| compound | symmetry | case | functional | remark | result |
|---|---|---|---|---|---|
| LaIr5/Si(001) metal-semiconductor junction, with interfacial Pt | - | - | ML-DFT (r2SCAN) | - | interface energy -1.66 J/m² |
| Sb4Te3S3 | R3m | - | ML-r²SCAN+rVV10 | - | mean electron mass 0.248 m_e |
| (331)-oriented rock-salt MgO surface | - | - | ML-DFT (r2SCAN) | - | ionization energy 5.22 eV |
| NaSr4Th2Mo5O19 | #134 | - | ML-r²SCAN+U | - | mean electron mass 1.27 m_e |
| AgNbO3/SrHf0.75Sn0.25O3 heterojunction grown on KTaO3(001) | - | - | an ML model of a dielectric-dependent hybrid + spin-orbit coupling | this method failed a lab check | electron barrier from the first layer into the second 3.19 eV |
| La2Ga3Ge | #69 | - | ML-DFT (r2SCAN) | - | energy of formation -0.85 eV/atom |
| W on F-terminated diamond(111) | - | - | ML-r²SCAN with HSE06 band edges | this method failed a lab check | electron barrier 0.96 eV |
| Sc6Ga2CO | Fm-3m | - | ML-hybrid DFT (HSE06) | - | predicted band gap 0.00 eV |
| (110)-oriented Cs16Hg7PdF32 surface | #123 | - | ML-DFT (r2SCAN) | - | surface energy 0.21 J/m2 |
| Sc2Pd2Si3 | #63 | - | ML-DFT (r2SCAN) | - | bulk modulus 139 GPa |
| Mn6Ni16Mg7 | #225 | interchange of one Mn atom and one Ni atom, charge: 0 | ML-DFT (r2SCAN) | - | energy to exchange two nearby atoms 0.31 eV |
| LiCa4RhW2O12 | P-1 | - | ML-r²SCAN+U | - | electronic permittivity 5.11 |
| hafnium yttrium barium zirconium oxide glass (Y/(Hf+Y+Ba+Zr) = 0.17, Ba/(Hf+Y+Ba+Zr) = 0.16, Zr/(Hf+Y+Ba+Zr) = 0.06) | - | - | ML-r²SCAN with HSE06's shift | a learned potential made the glass; this method failed a lab check | predicted Tauc gap 5.46 eV |
| monolayer PdSe2 in contact with NiAl(110) | - | - | ML-r²SCAN+rVV10 with HSE06 band edges | this method failed a lab check | electron barrier 1.02 eV |
| Na3CaH5 | #140 | - | ML-DFT (r2SCAN) | without LO-TO splitting | top optical phonon 1295 cm-1 |
| TiNb2MoO10 | #4 | - | ML-hybrid DFT (HSE06) | - | predicted band gap 3.28 eV |
| In4Sc3O9(AsO4) | R-3 | - | ML-DFT (r2SCAN) | - | bulk modulus 163 GPa |
| amorphous Ge80Ti16S4 oxide | - | - | ML-r²SCAN+rVV10 | a learned potential made the glass | formation energy -1.97 eV/atom |
| film of CaS(100) on CdTe(110) | - | - | ML-r²SCAN+rVV10 with HSE06 band edges | - | valence offset (film less substrate) -0.82 eV |
| Sr7LaTe4Nb4O24 | #1 | - | ML-DFT (r2SCAN) | - | predicted band gap 0.05 eV |
| As-Te-Se glass (29 at.% Te and 27 at.% Se, balance As) | - | - | ML-r²SCAN+rVV10 | a learned potential made the glass | density 4.94 g/cm³ |
| AlP0.8125Sb0.1875/In0.3125Al0.6875P heterojunction grown on GaAs(001) | - | - | ML-HSE06 + spin-orbit coupling | this method failed a lab check | electron barrier from the first layer into the second 0.16 eV |
| CoN | #59 | - | ML-hybrid DFT (HSE06) | - | predicted band gap 0.00 eV |
| amorphous Te67Ti24La5Ge4 oxide | - | - | ML-DFT (r2SCAN) | a learned potential made the glass | static dielectric constant 22.7 |